Estimates, from a fitted model

For each compound: ML-estimated lattice thermal conductivity [W/(m K)]; ML-estimated formation enthalpy [eV/atom]; ML-estimated thermal conductivity [W/mK]; ML-estimated bulk modulus K [GPa]; ML-estimated shear modulus [GPa]
ZrCoSb0.85Si0.15 is 9 -0.77 10.9 141 83
GeNd3SbTe7 is 0.65 -1.11 0.61 43.9 23.8
LaSSeO is 2.7 -2.20 2.24 54 27.0
InAsAu is 1.9 -0.13 2.12 75 26.6
copper indium aluminum telluride (CuIn0.2Al0.8Te2) is 4.2 -0.43 2.96 51 22.6
Ag2Te4HgSn is 0.51 -0.15 0.80 39.8 13.5
potassium tin phosphide (K2Sn3P3) is 2.4 -0.41 2.45 31.3 18.7
Ti0.1V3.9GaSe8 is 2.7 -0.87 2.00 84 37.6
Sr0.893Eu0.047Fe4Sb12.08 is 1.7 -0.19 1.81 88 51
InAs0.09P0.91 is 36 -0.35 20.0 67 33.2
Ba5In2Bi6 intermetallic is 0.63 -0.86 2.58 31.2 16.6
Te0.2Se0.8 is 1.5 -0.01 1.23 17.2 12.2
Be2GeSe4 is 7.9 -0.68 5.4 54 32.6
MgSiSb2 is 8 -0.15 10.3 51 21.9
S3SbSi is 2.0 -0.55 1.56 23.6 13.4
Ca0.92Ru4Ge2.408P9.632 is 6.4 -0.56 5.0 157 83